Machine-learning estimates, not calculations

According to estimated HSE06, a single As atom replacing O with the F interstitial as its nearest neighbour in B4 ZnO (remark: shallow levels aren't counted) has a thermodynamic +2/+1 level above the valence band of 0.91 eV.
According to estimated HSE06, lanthanum at an indium site next to sulfur substituting for phosphorus in zinc-blende InP has a binding energy (positive if they attract) (La_In(0) + S_P(+1) → La_In–S_P(+1)) of 0.15 eV.
At the surrogate HSE06 level, a single P atom replacing O and one Mn atom in an interstitial position on neighbouring sites in β-Ga2O3 (space group C2/m) shows a charge-conserving binding energy for P_O(+3) + Mn_i(+2) → P_O–Mn_i(+5) of -1.08 eV.
According to ML-HSE06, I occupying one Te site next to Sc occupying one Cd site in zinc-blende CdTe (remark: shallow levels aren't counted) has a location of ε(+2/0) above the valence band edge of 1.41 eV.